Predictions of a model fitted to DFT for real and hypothetical materials (not simulated directly)

ML-r2SCAN+U run on Li2SrVO(PO4)2 (Pnma, no. 62) finished: universal anisotropy index = 0.4
ML-DFT (r2SCAN) run on ScFe3Ga2 (P6/mmm) finished: volume = 15 Å³/atom
ML-r2SCAN+U and HSE06 run on HoOF (Pmn2_1, no. 31) finished: strongest infrared line = 358 cm-1
ML-DFT (r2SCAN) run on BeSeO3 (P21/c) finished: predicted least direct gap = 5.1 eV
ML-r2SCAN+U run on Mg3VO4 (P2/c) finished: mean phonon frequency = 385 cm-1
ML-r2SCAN+rVV10 run on ZrVTe2S5 (P422, no. 89) finished: transverse sound speed = 1.9 km/s
ML-DFT (r2SCAN) run on Sc3Mg2Al3 (Cmcm, no. 63) finished: elastic constant (C44) = 47 GPa
ML-r2SCAN+rVV10 with HSE06 band edges run on cubic AuZn(110)/cubic InAs(110) interface (remark: this method failed a lab check) finished: hole barrier = 0.6 eV
ML-r2SCAN+U run on SrCa3Mn8O16 (P2_1/m, no. 11) finished: magnetisation = 0.00 T
ML-r2SCAN+rVV10 run on I4/mmm In(110) on Pmc21 AlInN2(100) [wurtzite (11-20)] finished: shortest distance across = 2.2 Å
ML-hybrid DFT (HSE06) run on FePt4S5 (C2/m, no. 12) finished: density = 9 g/cm³
ML-r2SCAN+rVV10 run on Rh(111) on PdCoO2(01−11) (remark: this method failed a lab check) finished: work of adhesion (at most twice the metal's surface energy) = 2.6 J/m²
ML-r2SCAN+rVV10 with HSE06 band edges run on tetragonal SrHCl(001) with a SnSe(010) (Cmcm) overlayer finished: conduction offset (film less substrate) = -2.0 eV
ML-r2SCAN+rVV10 run on Na2Al5AgTe10 (P312, no. 149) finished: predicted least direct gap with spin-orbit coupling = 1.1 eV
ML-DFT (r2SCAN) run on Y2GePtIn4 (Amm2) finished: interband ε2 (3 eV) = 17
ML-r2SCAN+U run on Cu2Ni2GeIrO8 (P3m1, no. 156) finished: spin polarisation at Fermi level = 96 %
ML-r2SCAN+U shifted to the HSE06 gap run on ScTi2VO6 (R3, no. 146) finished: refractive index at 589 nm (along c) = 2.7
ML-DFT (r2SCAN) run on CaGaO(LaO3) (Ccc2) finished: predicted least direct gap = 4.2 eV
ML-DFT (r2SCAN) run on ScZr3Pt4 (Pmmm, no. 47) finished: reflectance (550 nm) = 55 %
ML-r2SCAN+U run on Cr2SiOSe4 (R3m, no. 160) finished: hole mass (along c) = 4 m_e
ML-r2SCAN+rVV10 shifted to the HSE06 gap run on (NH4)2PaBr7 (P2_1/c, no. 14) finished: onset of direct absorption at 10 per μm = 3.4 eV
ML-DFT (r2SCAN) run on LiMnSe4 (P2_1/c, no. 14) finished: highest plasma frequency = 2.1 eV
ML-hybrid DFT (HSE06) run on Ba2AsTiO6 (I4/mmm) finished: predicted least direct gap = 1.9 eV
ML-DFT (r2SCAN) run on TlNi2S3 (P-3m1, no. 164) finished: predicted least direct gap slope with log volume = 3.0 eV